Estimates, from a fitted model

For each compound: ML-estimated Debye temperature [K]; ML-estimated polycrystalline Young's modulus [GPa]; ML-estimated formation enthalpy [eV/at.]; ML-estimated volume per atom [Å³ per atom]; ML-estimated bulk modulus [GPa]
MnPt2 = 296 242 -0.41 14.7 202
AsW = 368 245 -0.11 16.1 197
GeGa = 291 85 -0.01 21 59
BaBr5 = 123 15.1 -1.30 35 13.4
IrSbSe = 311 208 -0.57 19.6 148
B2Os2O7 = 533 288 -1.71 9.4 232
ErSc2Sn2 = 284 113 -0.77 24 70
Ca2Ir2Tm = 206 82 -0.55 23 84
TaSeO = 222 100 -1.81 17.3 65
TiCl0.68Br0.32O = 279 61 -2.60 17.7 31.4
Hf4Rh2Se = 191 127 -0.90 18.8 147
F = 157 8.9 -0.22 15.2 4.01
AsAg2 = 202 64 0.04 18.5 83
Ga0.02N0.98 [R-3m, No. 166] = 131 6.0 0.22 18.5 4.31
MgGeSb2 = 233 52 -0.16 30 49.0
AlFe2C = 553 243 -0.17 10.5 180